Machine-learning estimates for materials that may not exist.

## Si0.97In0.03OxNy glass (N/(N+O) = 0.24)
ML-r2SCAN with HSE06's shift results
remark: a learned potential made the glass; this method failed a lab check
predicted Tauc gap: 5.1 eV

## amorphous SiO2/HfO2 with a mixed-oxide dipole layer (50% La, 50% Te)
ML-r2SCAN meta-GGA results
remark: a learned potential made the glass; this method failed a lab check; the HfO2 is largely crystalline
threshold shift: -0.63 V

## strontium dialuminate (SrAl4O7) [Pmn2_1], (100) facet, from the bulk band edges
ML-HSE06 hybrid DFT results
ionization potential: 7.3 eV

## gold containing dissolved sodium at 550 kelvin
ML-r2SCAN meta-GGA results
free energy of segregation to grain boundaries: -0.2 eV

## Na7TiP3Se3O22 [P2_1], (10-1) facet
ML-r2SCAN meta-GGA results
ionization potential: 6.5 eV

## Si0.64Al0.21Ta0.15O1.97 glass
ML-r2SCAN+rVV10 results
remark: a learned potential made the glass
density: 3.2 g/cm³

## Rh2MnSc [P31m], (10-10) surface
ML-r2SCAN meta-GGA results
work function: 3.8 eV

## ML BiOBr contacted by Os(0001)
ML-r2SCAN+rVV10 with HSE06 band edges results
remark: this method failed a lab check
electron barrier: -0.4 eV

## bismuth oxyselenide (Bi2O2Se) [R-3m], carbon atom occupying a selenium lattice site (CSe), in the growth that favours it most
ML-r2SCAN+rVV10 with HSE06 band edges results
remark: further charges may be stable
formation energy with Fermi level in mid gap: 4.4 eV

## Pd2Ge on α-Ga2O3(11-20)
ML-r2SCAN with HSE06 band edges results
remark: this method failed a lab check
electron barrier: 1.1 eV

## yttrium niobate (YNbO4) [C2/c], (110) facet, from the bulk band edges
ML-HSE06 hybrid DFT results
ionization potential: 6.3 eV

## Sb5Cd4Al [P4/mmm], (103) facet
ML-r2SCAN meta-GGA results
surface energy: 0.3 J/m2